Surrogate-model predictions

ML-predicted HSE06 predicts that Be on Hf's site next to Sn on Hf's site in monoclinic HfO2 (space group P21/c) has an Eb for (Be(Hf)–Sn(Hf))⁰ formed from Be(Hf)⁰ + Sn(Hf)⁰ (> 0 is attractive) of 0.37 eV.